Estimated by a model fitted to DFT

| compound | space group | case | theory | remark | energy of the +1/-1 transition above the valence band top [eV] |
|---|---|---|---|---|---|
| HfZrO4 | Pc | F interstitial paired with interstitial O, an ordered alloy | estimated HSE06 | shallow levels aren't counted | 1.3 |